Estimates from a network trained on simulations for possibly hypothetical materials (not simulated directly):

ML-GGA-PBEsol gives U2PtSi (space group P21/m) an incompressibility of 131 GPa.
ML-r²SCAN gives ScAu2Al2 (space group I4/mmm) an incompressibility of 116 GPa.
ML-r²SCAN gives La9Sc6Zn10Mo5 (space group P21/m) an incompressibility of 59 GPa.
ML-r²SCAN+U gives Li4Cu3Ge3Nb2O16 (space group Cm) an incompressibility of 113 GPa.